Estimates, from a fitted model

Columns: ML-estimated bandgap [eV]; ML-estimated atomic volume [Å³]; ML-estimated high-frequency dielectric constant
GaSb0.21As0.79: 0.9 24 12
BiSbYO4Br: 2.2 16.9 5.6
CrRhO3: 1.8 9.8 8
Rb1.9Cs0.1TiCu2S4: 2.2 23 5.0
BaSe0.4S0.6: 3.5 34 4.5
LaBaCuSe3: 2.1 27 6.4
SrFePO5: 2.5 12.4 3.4
Cu2MnO3: 1.1 10.7 7.7